Calculated results with some random noise added

At the approximate HSE06 level, a complex of a gallium atom occupying a silicon site and germanium substituting for silicon in quartz (SiO2) (space group P3221) shows a binding energy of the 0 complex of -0.52 eV.
At the approximate HSE06 level, F on O's site next to N on O's site in bixbyite In2O3 (space group Ia-3) shows a defect-pair binding energy for F_O(+1) + N_O(-1) → F_O–N_O(0) of 0.69 eV.